Machine-learning estimates, not calculations

silicon, C on Si's site next to P on Si's site; ML-HSE06; complex binding energy with E_F at the valence band's top -0.57 eV
alpha-quartz SiO2, As_O-Nb_Si pair; estimated HSE06 (remark: shallow levels aren't counted); transition level above valence band (+1/0) 2.59 eV
cubic In2O3, Mn_In-Y_In pair; surrogate HSE06; pair binding energy (Mn_In(0) + Y_In(0) → Mn_In–Y_In(0)) 0.09 eV
cubic CaF2, single Mn atom replacing Ca directly beside the F vacancy; ML-HSE06 (remark: shallow levels aren't counted); 0/-1 level, VBM-referenced 8 eV
monoclinic ZrO2, O_i interstitial beside a sodium atom occupying a zirconium site; estimated HSE06; binding energy (positive if they attract) (between neutral defects) 2.38 eV
tungstenite (WS2) (P63/mmc), F at a S site paired with interstitial H; surrogate HSE06; energy released by the reaction F_S(+1) + H_i(+1) → F_S–H_i(+2) -0.02 eV
4H-SiC (P63mc), N_C-Mn_i complex; estimated HSE06 (remark: shallow levels aren't counted); ε(+1/0) referenced to the valence band edge 2.44 eV
beta-Ga2O3 (C2/m), Al_Ga-Mo_Ga complex; ML-estimated HSE06; equilibrium binding energy at mid-gap -0.02 eV
cubic Y2O3 (Ia-3), Sb-on-Y substitution adjacent to substitutional C on the Y site; ML-predicted HSE06; association energy for C_Y(-3) + Sb_Y(0) → C_Y–Sb_Y(-3) 1.71 eV
cubic diamond (C), Co_C-N_C complex; ML-estimated HSE06 (remark: shallow levels aren't counted); transition level below conduction band (-1/-2) 0.13 eV
zinc-blende ZnTe, Be atom at an interstitial site in charge state 0; ML-r2SCAN; migration barrier 0.67 eV
wurtzite ZnO (P63mc), complex of a single K atom replacing Zn and the Sn-on-Zn substitution at nearest-neighbour separation; ML-HSE06; binding energy of the pair in charge state +1 1 eV
monoclinic HfO2, pair made of interstitial O and interstitial vanadium; estimated HSE06; binding energy (positive if they attract) (O_i(-2) + vanadium_i(0) → O_i–vanadium_i(-2)) 0.37 eV
cubic GaAs, complex of a Cd atom occupying a Ga site and Ge on the Ga site; surrogate HSE06; binding energy associated with Cd_Ga(-1) + Ge_Ga(+1) → Cd_Ga–Ge_Ga(0) 0.3 eV
LiTaO3 (R3c), Co atom at an interstitial site, q = +3, rhombohedral; surrogate r2SCAN; migration enthalpy 2.37 eV
wurtzite GaN, Zn at a site normally held by Ga directly beside Fe at an interstitial site; surrogate HSE06; pair binding energy at total charge +1 1.55 eV
hexagonal BN, silver on the boron site next to boron replacing a nitrogen atom; estimated HSE06; stabilization energy of the pair in Ag_B(-2) + B_N(-1) → Ag_B–B_N(-3) -0.49 eV
alpha-SnO (P4/nmm), single O vacancy as a nearest neighbour of Fe at a site normally held by Sn; surrogate HSE06; complex binding energy, Fe_Sn(+1) + v_O(0) → Fe_Sn–v_O(+1) 0.18 eV
GeO2 (P3121), migration of interstitial Ba, α-quartz, charge +2; estimated HSE06; kinetic barrier to long-range diffusion 0.44 eV
wurtzite BeO (P63mc), nearest-neighbour configuration of Na at a site normally held by Be and substitutional N on the O site; surrogate HSE06; neutral binding energy 2.27 eV
rock-salt MgO, H interstitial and Nb on the Mg sublattice on neighbouring sites; ML-predicted HSE06; binding energy (positive if they attract) (Nb_Mg(0) + H_i(-1) → Nb_Mg–H_i(-1)) 0.84 eV
wurtzite AlN (P63mc), gallium on the aluminum site next to substitutional manganese on the aluminum sublattice; ML-HSE06 (remark: shallow levels aren't counted); +2/+1 transition level relative to the CBM (downward) 4.92 eV
2H-WSe2 (P63/mmc), C_Se-O_Se pair; ML-estimated HSE06; binding energy for all-neutral constituents -0.03 eV
AlAs (F-43m), interstitial palladium diffusion, zinc-blende, charge +1; ML-r2SCAN; migration barrier 0.38 eV
rhombohedral LaAlO3, one Fe atom in an interstitial position directly beside Mo on the La sublattice; estimated HSE06 (remark: shallow levels aren't counted); transition level for -1/-2 relative to the VBM 4.96 eV
GaSb (F-43m), Hf migration by the vacancy mechanism, zinc-blende, on Ga's site, paired with a vacancy of Ga, charge 0; ML-predicted HSE06; migration barrier 1.91 eV
hexagonal La2O3, Mg on the La sublattice paired with substitutional Zr on the La site at nearest-neighbour distance; surrogate HSE06; binding energy with pair and constituents neutral 4.38 eV
anatase TiO2 (I41/amd), Zn on the Ti sublattice directly beside the N_i defect; ML-HSE06; reaction energy gain for Zn_Ti(-2) + N_i(+2) → Zn_Ti–N_i(0) 0.98 eV
sapphire (Al2O3), interstitial Be next to interstitial O; ML-predicted HSE06 (remark: shallow levels aren't counted); +3/+2 charge-state transition energy above the VBM 0.2 eV
tetragonal SrTiO3, Cd on Ti's site next to Fe on Ti's site; estimated HSE06; binding energy (positive if they attract) (Cd_Ti(0) + Fe_Ti(+1) → Cd_Ti–Fe_Ti(+1)) 0.28 eV
zinc-blende GaP (F-43m), single O atom replacing P as a nearest neighbour of Cu at an interstitial site; ML-estimated HSE06 (remark: shallow levels aren't counted); +2/0 thermodynamic level (from VBM) 0.75 eV
Cu2O (Pn-3m), nearest-neighbor pair of a vacant O site and Zn on the Cu site; ML-estimated HSE06; complex binding energy with E_F at the conduction band's bottom 0.34 eV